Machine-learning estimates, not calculations

HoMg(100) [Pm-3m] deposited on TiSi(001) [Pnma] by ML-r²SCAN+rVV10 → W_sep 2.73 J/m²
MoO2(010) [P21/c] deposited on CoF2(101) [P42/mnm] by ML-r²SCAN+rVV10 (remark: this method failed a lab check: work of separation) → W_sep 1.9 J/m²
TiRe(110) [Pm-3m] deposited on Mo2N(001) [I41/amd] by ML-r²SCAN+rVV10 → W_sep 4.65 J/m²
PrCd(110) [Pm-3m] deposited on KLaO2(10-14) [R-3m] by ML-r²SCAN+rVV10 (remark: this method failed a lab check: work of separation) → W_sep 0.79 J/m²